Estimated by a model fitted to DFT

Q: What does ML-predicted r2SCAN+rVV10 give for C2/m NbSb2(001) on Pm-3m Ti3AlC(111)?
A: The interfacial work of separation is 3.65 J/m2.

Task: estimate the ML-predicted r2SCAN+rVV10 result for monoclinic As2Se3(010) covered by cubic GaSb(110).
Answer: interfacial work of separation 0.39 J/m2

Task: estimate the ML-predicted r2SCAN+rVV10 result for Pm-3m YMg(110) on P63/mmc AuSn(10-11).
Answer: interfacial work of separation 2.38 J/m2

Q: What does ML-predicted r2SCAN+rVV10 give for tetragonal Hf2Ge(101) covered by tetragonal Ta3B2(100)?
A: The interfacial work of separation is 4.21 J/m2.